Estimated by a model fitted to DFT

Q: What does ML-predicted HSE06 give for the (Pd$_{Si}$ + Ca$_{Si}$) complex in elemental silicon (Si) (remark: shallow levels aren't counted)?
A: The acceptor level (0/-) above E$_{v}$ is 0.95 eV.

Q: What does surrogate HSE06 give for the (O$_{i}$ + Lu$_{Zr}$) complex in hafnium zirconate (HfZrO$_{4}$) (space group No. 7) (an ordered alloy) (remark: shallow levels aren't counted)?
A: The transition level (+/-) above E$_{v}$ is 1.15 eV.

Q: What does ML-estimated HSE06 give for I on O's site next to Sn on Al's site in α-Al2O3 (space group R-3c) (remark: shallow levels aren't counted)?
A: The transition level (2+/0) above E$_{v}$ is 5.11 eV.

Q: What does surrogate HSE06 give for the (Zn$_{C}$ + Be$_{Si}$) complex in 4H-carborundum (remark: shallow levels aren't counted)?
A: The acceptor level (0/-) above E$_{v}$ is 1.35 eV.

Q: What does ML-predicted HSE06 give for the (Na$_{Si}$ + Cu$_{Si}$) complex in alpha-quartz silicon dioxide (remark: shallow levels aren't counted)?
A: The double acceptor level (-/2-) above E$_{v}$ is 2.89 eV.

Q: What does estimated HSE06 give for the (Na$_{Ga}$ + As$_{N}$) complex in gallium(III) nitride (GaN) (remark: shallow levels aren't counted)?
A: The donor level (+/0) above E$_{v}$ is 0.89 eV.

Q: What does ML-predicted HSE06 give for the (Ge$_{i}$ + Cr$_{i}$) complex in germanium (Ge) (remark: shallow levels aren't counted)?
A: The double donor level (2+/+) above E$_{v}$ is 0.15 eV.

Task: estimate the surrogate HSE06 result for the (Sn$_{Zr}$ + Si$_{O}$) complex in monoclinic zirconium oxide (space group No. 14) (remark: shallow levels aren't counted).
Answer: transition level (2+/0) above E$_{v}$ 3.08 eV

Task: estimate the estimated HSE06 result for the (W$_{La}$ + C$_{O}$) complex in hexagonal lanthanum(III) oxide (remark: shallow levels aren't counted).
Answer: donor level (+/0) above E$_{v}$ 3.49 eV

Q: What does surrogate HSE06 give for the (Li$_{i}$ + Sc$_{Hf}$) complex in o-hafnium dioxide (space group No. 29) (remark: shallow levels aren't counted)?
A: The transition level (0/2-) above E$_{v}$ is 5.71 eV.

Q: What does estimated HSE06 give for the (Sn$_{Hf}$ + Ge$_{Hf}$) complex in zircon-type hafnium orthosilicate (remark: shallow levels aren't counted)?
A: The donor level (+/0) above E$_{v}$ is 0.31 eV.

Task: estimate the estimated HSE06 result for the (Mo$_{Zn}$ + Ge$_{Zn}$) complex in zinc(II) oxide (ZnO) (remark: shallow levels aren't counted).
Answer: triple donor level (3+/2+) above E$_{v}$ 1.66 eV

Q: What does surrogate HSE06 give for the (Cl$_{i}$ + Y$_{B}$) complex in h-boron nitride (remark: shallow levels aren't counted)?
A: The transition level (+/-) above E$_{v}$ is 3.34 eV.

Task: estimate the ML-predicted HSE06 result for the (O$_{Ga}$ + B$_{Ga}$) complex in β-gallia (remark: shallow levels aren't counted).
Answer: acceptor level (0/-) above E$_{v}$ 2.98 eV

Q: What does ML-HSE06 give for the (Na$_{i}$ + Sr$_{La}$) complex in rhombohedral lanthanum aluminum oxide (remark: shallow levels aren't counted)?
A: The donor level (+/0) above E$_{v}$ is 0.1 eV.

Task: estimate the ML-HSE06 result for In on Ge's site next to Y on Ge's site in alpha-quartz GeO2 (space group P3121) (remark: shallow levels aren't counted).
Answer: double acceptor level (-/2-) above E$_{v}$ 3.07 eV

Q: What does ML-estimated HSE06 give for the (Sn$_{Al}$ + O$_{N}$) complex in aluminium nitride (AlN) (remark: shallow levels aren't counted)?
A: The transition level (0/2-) above E$_{v}$ is 5.26 eV.

Q: What does ML-estimated HSE06 give for the (Zr$_{Y}$ + Ga$_{Y}$) complex in cubic yttrium(III) oxide (remark: shallow levels aren't counted)?
A: The transition level (+/-) above E$_{v}$ is 4.76 eV.

Q: What does ML-predicted HSE06 give for the (Sr$_{Si}$ + La$_{Si}$) complex in sinoite (disilicon dinitride oxide) (remark: shallow levels aren't counted)?
A: The acceptor level (0/-) above E$_{v}$ is 1.71 eV.

Q: What does ML-estimated HSE06 give for the (Re$_{Zn}$ + Re$_{Zn}$) complex in sphalerite (zinc(II) sulfide) (remark: shallow levels aren't counted)?
A: The double donor level (2+/+) above E$_{v}$ is 1.81 eV.

Task: estimate the surrogate HSE06 result for the (O$_{As}$ + Al$_{Ga}$) complex in gallium(III) arsenide (GaAs) (remark: shallow levels aren't counted).
Answer: transition level (+/-) above E$_{v}$ 0.89 eV

Q: What does estimated HSE06 give for the (Ni$_{In}$ + C$_{O}$) complex in cubic indium sesquioxide (remark: shallow levels aren't counted)?
A: The transition level (5+/3+) above E$_{v}$ is 1.73 eV.

Q: What does ML-predicted HSE06 give for B on Si's site next to Zn on Si's site in ZrSiO4 (space group I41/amd) (remark: shallow levels aren't counted)?
A: The double donor level (2+/+) above E$_{v}$ is 0.14 eV.

Q: What does ML-HSE06 give for Fe on B's site next to Li on B's site in cubic BAs (space group F-43m) (remark: shallow levels aren't counted)?
A: The acceptor level (0/-) above E$_{v}$ is 0.59 eV.